All results below come from a machine-learned surrogate that estimates what the named method would give; none is a calculation or measurement. Some random noise has been added.

With exchange and correlation described by estimated hybrid DFT (HSE06), the complex binding energy for neutral defects (positive = bound) for the Nb–B complex (Nb_Si–B_i) in zinc-blende Si0.5Ge0.5 (long-range-ordered alloy) is 2.25 eV.
Question: For the Li–Nb complex (Li(i)–Nb(Si)) in diamond cubic Si, what is the association energy for neutral defects (positive means attraction) in estimated hybrid DFT (HSE06)? Answer: about 0.7 eV.
We report the estimated hybrid DFT (HSE06) sequential binding energy (energy with which the preformed neutral cluster holds one further neutral interstitial) for a cluster of three N substituted next to a vacancy in elemental silicon with the Li_i defect attached as about 2.28 eV.
Result for the defect in diamond cubic Si (Fd-3m) made by adding an interstitial H atom to the C4V cluster (remark: all defects neutral), estimated hybrid DFT (HSE06) level, stepwise interstitial binding energy: 3.5 eV.
Evaluating the pair binding energy for neutral pair from neutral constituents (> 0 is attractive) for the Au-Ca pair (Au_Si–Ca_Si) in zinc-blende SiGe (modeled as an ordered alloy) with estimated hybrid DFT (HSE06) gives 0.63 eV.
For the Sr-Ag pair (Sr_Ge–Ag_Ge) in zincblende SiGe (ordered mixed crystal), estimated hybrid DFT (HSE06) gives the E_bind (energy cost of separating the pair) for neutral pair from neutral constituents as 1.3 eV.
The table lists the estimated hybrid DFT (HSE06) binding energy (positive if they attract) (between neutral defects) for the complex formed by interstitial chlorine and substitutional aluminum (Cl_i–Al_Ge) in diamond-cubic Ge as 1.1 eV.
Applied to a single N interstitial added to the Mg4V cluster in Si, estimated hybrid DFT (HSE06) gives the attachment energy (one extra neutral interstitial joining a neutral cluster, positive if bound) as about 3.2 eV.
Estimated hybrid DFT (HSE06) binding energy (neutral pair from neutral constituents, positive means attraction) for S on Si's site next to interstitial Sc in zinc-blende SiGe (F-43m, an ordered alloy): 2.1 eV.
[estimated hybrid DFT (HSE06)] The binding energy for neutral defects (energy cost of separating the pair) for the platinum-lithium pair (Pt_Ge–Li_Ge) in zinc blende Si0.5Ge0.5 (compositionally ordered alloy) is 0.74 eV.
Based on estimated hybrid DFT (HSE06), the incremental interstitial binding energy for the defect in diamond cubic Si (Fd-3m) made by adding one Zr atom in an interstitial position to the dopant-decorated vacancy As3V (remark: all defects neutral) is estimated at 2.2 eV.
Our estimated hybrid DFT (HSE06) estimate of the binding energy (positive if they attract) (between neutral defects) for the Pd_Si–B_i center in zinc-blende Si0.5Ge0.5 (ordered alloy) is 3.38 eV.
Modelling a Na_{Ge}-Au_{Ge} pair in Ge with estimated hybrid DFT (HSE06), one finds that the pairing energy (neutral pair from neutral constituents, > 0 is attractive) is about 1.72 eV.
The short answer is that the estimated hybrid DFT (HSE06) incremental binding energy (separate cluster and interstitial minus the combined complex, all neutral) for the complex formed when the Nb_i defect joins the vacancy-dopant cluster AlV in Si is 2.20 eV.
